Estimated by a model fitted to DFT

| Crystal | Method | Remark | Ideal work of separation [J/m²] |
|---|---|---|---|
| cubic CoGa(110)/perovskite Ti3AlC(100) | ML-estimated r2SCAN+rVV10 | - | 3.55 |
| Im-3m Na(100) on Fm-3m YSb(100) | ML-estimated r2SCAN+rVV10 | - | 0.61 |
| Y(0001) on N-ended TaN(11−21) (ε-TaN structure) | ML-estimated r2SCAN+rVV10 | this method has passed no lab check, and failed one on pairs that react | 3.8 |
| trigonal Ni2In3(10-10)/trigonal Ti2O(0001) | ML-estimated r2SCAN+rVV10 | - | 3.9 |
| tetragonal HgCdTe2(100) [zincblende (110)]/cubic PbTiO3(100) | ML-estimated r2SCAN+rVV10 | - | 0.37 |
| Fm-3m Pb(100) on Pnma SrCaSn(100) | ML-estimated r2SCAN+rVV10 | this method failed a lab check: work of separation | 0.93 |
| B-terminated HfB2(0001) (aluminium diboride type) with a TiN(001) overlayer | ML-estimated r2SCAN+rVV10 | this method has passed no lab check, and failed one on pairs that react | 2.48 |
| I4/m Hf5Te4(110) on P-43m Cu3VSe4(110) | ML-estimated r2SCAN+rVV10 | this method failed a lab check: work of separation | 1 |
| cubic ThN(111)/cubic C(110) | ML-estimated r2SCAN+rVV10 | this method failed a lab check: work of separation | 4.85 |
| trigonal PtSe2(0001)/antifluorite Na2O(111) | ML-estimated r2SCAN+rVV10 | this method failed a lab check: work of separation | 0.53 |
| OsB2(110) (ruthenium diboride type) with a CuZn(110) overlayer | ML-estimated r2SCAN+rVV10 | this method has passed no lab check, and failed one on pairs that react | 3.02 |
| hexagonal Cr2AlC(0001)/tetragonal Nb3B2(110) | ML-estimated r2SCAN+rVV10 | - | 5.24 |
| LaInO3(100) (orthorhombic perovskite type) with a Pb(001) overlayer | ML-estimated r2SCAN+rVV10 | this method failed a lab check: a work of adhesion's change between two substrates | 0.64 |
| P-3m1 Ag2F(01-11) on R-3m BaNiF6(11-20) | ML-estimated r2SCAN+rVV10 | this method failed a lab check: work of separation | 1.02 |
| hexagonal NbSi2(0001)/L21 Co2FeAl(100) | ML-estimated r2SCAN+rVV10 | - | 4.5 |
| Pnma Ru2Si(001) on Pna21 ZnSiN2(100) | ML-estimated r2SCAN+rVV10 | this method failed a lab check: work of separation | 2.35 |
| cubic ZrN(100)/perovskite Ti3AlC(110) | ML-estimated r2SCAN+rVV10 | - | 3.37 |
| hexagonal Hf2S(10-12)/hexagonal Be(0001) | ML-estimated r2SCAN+rVV10 | - | 2.94 |
| hexagonal TiSe(10-10)/antiperovskite Ti3AlN(100) | ML-estimated r2SCAN+rVV10 | - | 1.88 |
| fcc Rh(111)/orthorhombic PdGe(011) | ML-estimated r2SCAN+rVV10 | - | 3.17 |
| HfC(110) (rock salt type) with a CuZn(110) overlayer | ML-estimated r2SCAN+rVV10 | this method has passed no lab check, and failed one on pairs that react | 3.47 |
| P4/mmm FePt(100) on P31c Si3N4(10-10) | ML-estimated r2SCAN+rVV10 | this method failed a lab check: work of separation | 2.66 |
| tetragonal CuAu(001)/tetragonal Fe2B(101) | ML-estimated r2SCAN+rVV10 | - | 3.62 |
| cubic HoTl(100)/orthorhombic SrCaSi(100) | ML-estimated r2SCAN+rVV10 | this method failed a lab check: work of separation | 1.53 |
| β′-TaRu(101)/hexagonal CrSi2(10-10) | ML-estimated r2SCAN+rVV10 | this method failed a lab check: work of separation | 4.69 |
| orthorhombic Ni2Ge(001)/bcc V(110) | ML-estimated r2SCAN+rVV10 | - | 4.93 |
| O-terminated PtCoO2(0001) (delafossite type) with a Sc(0001) overlayer | ML-estimated r2SCAN+rVV10 | this method has passed no lab check, and failed one on pairs that react | 6.41 |
| Amm2 BaTiO3(100) on F-43m GaSb(100) | ML-estimated r2SCAN+rVV10 | - | 0.85 |
| tetragonal Mo5Si3(101)/monoclinic Nb2Se(100) | ML-estimated r2SCAN+rVV10 | - | 2.75 |
| tetragonal WSi2(110)/CrB-type NiB(110) | ML-estimated r2SCAN+rVV10 | - | 4.08 |
| F-43m GaSb(110) on R-3m LiRhO2(10-14) | ML-estimated r2SCAN+rVV10 | - | 0.96 |
| I41/a SrZnF4(001) on P-3m1 BaMg2As2(0001) | ML-estimated r2SCAN+rVV10 | - | 0.83 |